A fitted model's guesses (not simulated directly):

compound & space group & theory & result \\
\hline
Sr₈NiAg₂ & #12 & ML-r²SCAN+rVV10 & bare plasma frequency ωpl 2.1 eV \\
Zn₃IrOs₃RuPt & #123 & ML-r2SCAN & bare plasma frequency ωpl 5.5 eV \\
La₂₃CoAl₇₂ & #187 & ML-r2SCAN & bare plasma frequency ωpl 2.1 eV \\
Ca2HfZrAs4 & P2/m & ML-r2SCAN & bare plasma frequency ωpl 2.0 eV \\
Y₂CuAu₇ & #47 & ML-r2SCAN & bare plasma frequency ωpl 4.9 eV \\
La2CoGa & P21/m & ML-r2SCAN & bare plasma frequency ωpl 2.1 eV \\
ZrTaNbVSb₂ & #99 & ML-r2SCAN & bare plasma frequency ωpl 3.0 eV \\
Sr4YSi2Ag2Pd3 & I-42d & ML-r²SCAN, from the Fermi surface & ⟨ωp⟩ 2.4 eV \\
Ra₄Rh₂In₃ & #12 & ML-r2SCAN & bare plasma frequency ωpl 2.4 eV \\
SrLaMg₂In₂ & #82 & ML-r2SCAN & bare plasma frequency ωpl 2.4 eV \\
Ti2V3N5 & P4/mmm & ML-r²SCAN+rVV10 & bare plasma frequency ωpl 3.7 eV \\
Fe₉Zn₃B₄ & #6 & ML-r2SCAN & bare plasma frequency ωpl 3.0 eV \\
La2Pd3AuGe4 & F-43m & ML-r2SCAN & bare plasma frequency ωpl 4.8 eV \\
ZnFe₂Ge₆Ir₃ & #99 & ML-r2SCAN & bare plasma frequency ωpl 2.7 eV \\
AcUSb₄S₂ & #63 & ML-r2SCAN & bare plasma frequency ωpl 3.9 eV \\
SrHgPd₂Pt₂S₃ & #58 & ML-r2SCAN & bare plasma frequency ωpl 1.7 eV \\
Y6Co2Pd & Immm & ML-r2SCAN & bare plasma frequency ωpl 1.5 eV \\
Ni₄Pd₅Au₅ & #65 & ML-r2SCAN & bare plasma frequency ωpl 4.8 eV \\
TiFe₃Al₂ & #123 & ML-r2SCAN & bare plasma frequency ωpl 3.1 eV \\
LaSbSe4 & P21/m & ML-r2SCAN & bare plasma frequency ωpl 1.2 eV \\
Y₃Co₂In₃ & #12 & ML-r2SCAN & bare plasma frequency ωpl 2.7 eV \\
Nb₃TcSi₈ & #21 & ML-r2SCAN & bare plasma frequency ωpl 2.9 eV \\
MoNiSb₂ & #129 & ML-r2SCAN & bare plasma frequency ωpl 3.5 eV \\
EuHoAg₂O₄ & #5 & ML-r2SCAN & bare plasma frequency ωpl 0.6 eV \\